Estimates for ideal, clean interfaces

formula, functional, remark, work of separation (WoS) [J/m2]
AlF3(01-12) on top of Sb2TeSe2(0001), estimated r2SCAN+rVV10, -, 0.22
Pt2Te3(0001) on top of Fe3O4(111), estimated r2SCAN+rVV10, -, 0.75
FePt(101) on top of LaSeF(0001), estimated r2SCAN+rVV10, this method failed a lab check: work of separation, 0.95
CaCO3(10-14) on top of BeO(11-20), estimated r2SCAN+rVV10, -, 0.96